Within ML-r2SCAN, the tetragonal ordered Ba0.75Ca0.25Zn (112) surface in P4/mmm is found to have a surface energy per unit area of 0.5 J m⁻².
Within ML-r2SCAN, the monoclinic Cs2Ca2TeO6 (10-1) surface in C2/m is found to have an ionization energy of 4.0 eV.
Within ML-r2SCAN, the monoclinic La2Pd6AuB (001) surface in C2/m is found to have a surface energy per unit area of 1.2 J m⁻².
The neutral In vacancy in cubic DyAg2In in Fm-3m (at the In-rich extreme) was studied in ML-PBEsol, where its E_form equals 2.4 eV.
Within ML-r2SCAN, hexagonal Ba2SbBiO6 in P63mc is found to have a bulk modulus B0 of 106 GPa.
the rhombohedral K2Sc2S3 (0001) surface in R-3m was studied in ML-r2SCAN+rVV10, where its surface energy per unit area equals 0.3 J m⁻².
melt-quenched amorphous Hf0.79Y0.21O1.895 was studied in ML-r2SCAN+rVV10 (remark: a learned potential made the glass), where its Young's modulus of elasticity equals 143 GPa.
monolayer SnSe2 on Ag(100) was studied in ML-r2SCAN+rVV10, where its unrelaxed W_sep equals 1.1 J m⁻².